Approximate values from a learned model for possibly hypothetical materials (not first-principles results).

compound & symmetry & case & theory & remark & result \\
\hline
Sr$_{2}$Ta$_{2}$O$_{7}$ (010) [Cmcm]/Ar (111) [Fm-3m] interface & - & - & ML-r²SCAN+rVV10 & this method failed a lab check & work of interfacial separation 0.22 J m⁻² \\
γ-magnesium orthogermanate & - & Sn substitutional on Ge & an ML model of the study of a defect (r²SCAN, against HSE06's band edges, with one trapped carrier's self-interaction removed) & further charges may be stable & defect formation energy (DFE) with E$_{F}$ at the center of the band gap, under defect-favoring growth conditions 0.72 eV \\
BaInSn & Imm2, No. 44 & - & ML-DFT-r2SCAN & - & ρ(300 K) 82 μΩ cm \\
GaSrPd$_{4}$ & F-43m, No. 216 & - & ML-DFT-r2SCAN & - & bulk modulus B$_{0}$ 110 GPa \\
Au$_{3}$Zn on GaN (10-10) & - & - & ML-DFT-r2SCAN & - & γ$_{int}$ 1.14 J m⁻² \\
RhSeF & P3m1, No. 156 & - & ML-r²SCAN+rVV10 & - & effective hole mass 1.31 mₑ \\
Ag & Fm-3m & dilute Ni solute & ML-DFT-r2SCAN & - & ΔH$_{sol}$ (elemental solute reference) 0.94 eV \\
CaSi$_{2}$Ag$_{5}$Ir$_{4}$ & Cccm, No. 66 & - & ML-DFT-r2SCAN & - & ρ(300 K) 24.3 μΩ cm \\